Estimated by a model fitted to DFT

* cubic zinc telluride in F4̄3m, migration of the Nb_Zn–V_Zn pair, zinc-blende, q=-2: ML-predicted HSE06 hybrid DFT migration barrier 1.56 eV
* cubic carbon in Fd3̄m, pair made of titanium on a lattice site and nitrogen on a lattice site: ML-predicted HSE06 hybrid DFT binding energy (positive if they attract) (N_C(0) + Ti_C(0) → N_C–Ti_C(0)) 2.16 eV
* wurtzite gallium nitride in P6₃mc, pair made of interstitial potassium and a nitrogen monovacancy: surrogate HSE06 hybrid DFT binding energy (positive if they attract) (v_N(0) + K_i(+1) → v_N–K_i(+1)) 0.69 eV
* monoclinic hafnium oxide in P2₁/c, interstitial vanadium diffusion, monoclinic, q=+1: ML-r2SCAN meta-GGA migration barrier 2.88 eV